At the ML-r2SCAN with HSE06 band edges level, a Ti2AlN contact to InAs(110) (remark: this method failed a lab check) shows a barrier height ΦBn of -0.58 eV.
According to ML-r2SCAN, a Fe contact to SiGe(110) has an interfacial energy of 3.48 J/m2.